Values estimated by a neural network for possibly hypothetical materials (not first-principles results).

Crystal & Method & Remark & Work of separation [J/m²] \\
\hline
film of Ba₅Sb₄ (201) on Sr₂Ru₃O₁₀ (100) & ML-r²SCAN+rVV10 & this method failed a lab check & 2.01 \\
film of Bi₂MgO₆ (100) on WSe₂ (0001) & ML-r²SCAN+rVV10 & this method failed a lab check & 0.45 \\